Estimates, from a fitted model

For each compound: ML-estimated θ_D [K]; ML-estimated mean atomic volume [Å³]; ML-estimated thermal conductivity λ [W/(m K)]
CePtGe3 | 254 19.8 14
Y2Pb2O7 | 407 13.6 1.8
Nb4Ni4Si7 [No. 139] | 546 13.4 11
Mn2Yb | 260 18.1 4.3
Rh0.36Ni0.64 [No. 225] | 447 12.1 80
KNdS1.92Se0.08 | 281 28 2.6
Pb0.1Sn0.9Se0.21Te0.79 | 193 31 1.0
B2CCr2Y | 622 10.9 11
Al2Be3O18Ti6 | 716 10.6 4.4
Zn0.8Mn0.2Te | 206 29 3.9
PdPrSn2 | 226 24 15
CoO6SeSr [No. 5] | 394 12.8 3.2
Ce1.94Mg0.06Hg5Pb | 133 25 7.9
TiGaB | 631 12.2 33
BiOSSeSm | 217 22 1.2
SrHI3O9 | 236 14.8 0.9
CuMg2O2P2Sr2 | 379 17.2 2.8
LaP12Pt4 | 392 16.9 7.4
Cl9Gd2Nd | 225 25 1.1
Ag0.1O0.9Te2 | 181 24 1.3
AlP5 | 473 18.4 6.0
FeTa2Te2 | 183 22 3.6
Co4P12Y | 625 14.1 9
La0.3Sm0.7Ru2As2 | 305 17.9 9
EuIn3 | 180 26 24
CaNi2Sb2 | 255 19.7 30
SeTaTiVZr | 322 17.5 11
sodium zinc arsenate | 331 14.0 2.7
AlCr3O5Pd2Rh2 | 392 11.5 5.4
Zr5Co0.17Sb2.83 | 281 22 4.4
LaRh0.2Hf0.8Al4Si2 | 386 19.0 15
Ag0.4Rh0.6 | 319 15.0 55